# Approximate values from a learned model for real and hypothetical materials

1. CrCuZn4 [Pmma, no. 51], neutral Cu vacancy, at the Cu-rich extreme: ML-DFT (r2SCAN) ΔEf 0.66 eV
2. Ba2FeWO6 [R-3m], neutral Fe vacancy, Fe-rich: ML-r2SCAN+U ΔEf 1.13 eV
3. FeSnZr [P-62m, no. 189], neutral Zr vacancy, at the Zr-rich extreme: ML-DFT (r2SCAN) ΔEf 2.71 eV
4. MnP2Rh [Pmc2_1, no. 26], neutral Mn vacancy, at the Mn-rich extreme: ML-DFT (r2SCAN) ΔEf 1.69 eV